{"formula": "MgMn2WC4", "sg": "R-3m", "xc": "ML-DFT-r2SCAN", "maximum on-site magnetic moment [Bohr magnetons]": 2.39}
{"formula": "Ni3Au2Ga8", "sg": "Cc", "xc": "ML-DFT-r2SCAN", "D(EF) [per eV per atom]": 0.324}
{"formula": "IrV7O8", "sg": "C2/m", "xc": "ML-r2SCAN+U", "μ0M [T]": 0.003}
{"formula": "CaLaNb2Si4", "sg": "Pm", "xc": "ML-DFT-r2SCAN", "elastic stiffness C13 [GPa]": 61}
{"formula": "SrPd6Ge4", "sg": "P-6m2", "xc": "ML-DFT-r2SCAN", "D(EF) [per eV per atom]": 0.361}
{"formula": "BaRuGeN", "sg": "P4/nmm", "xc": "ML-DFT-r2SCAN", "D(EF) [per eV per atom]": 0.437}
{"formula": "cubic GaSb (110)/rhombohedral IrF3 (10-14) interface", "xc": "ML-r2SCAN+rVV10", "interface dipole potential [eV]": -2.72}
{"formula": "ZnMg3In2", "sg": "Immm", "xc": "ML-DFT-r2SCAN", "imaginary part of the interband dielectric function at 3 eV": 7.62}
{"formula": "Er4MnAg4SnSe12", "sg": "C2/m", "xc": "ML-DFT-r2SCAN", "crystallographic density Dx [g/cm^3]": 7.01}
{"formula": "ordered Si0.5Sn0.5Se2", "sg": "Imm2", "xc": "ML-r2SCAN+rVV10", "widest phononic band gap [cm-1]": 112}
{"formula": "Hf4TiZn10Ga", "sg": "R3", "xc": "ML-DFT-r2SCAN", "ε1 at 633 nm": -0.8}
{"formula": "Mg2OCl2", "sg": "Ibam", "xc": "ML-r2SCAN+rVV10", "θD [K]": 329}